Estimates for ideal, clean interfaces

Calculations on I41/amd WB(001) on I23 Bi12SiO20(100) with ML-predicted r2SCAN+rVV10 (remark: this method failed a lab check: work of separation) yield a work of separation of 1.4 J/m².
With ML-predicted r2SCAN+rVV10, we obtain for rhombohedral Al2O3 (0001) on top of hexagonal Na3Sb (0001) a work of separation of 1.38 J/m².
With ML-predicted r2SCAN+rVV10, we obtain for the Re (0001)/Li2O (110) interface (remark: this method failed a lab check: a work of adhesion's change between two substrates) a work of separation of 1.43 J/m².
Calculations on cubic PtSn2 (111) on top of cubic Ag (110) with ML-predicted r2SCAN+rVV10 yield a work of separation of 1.75 J/m².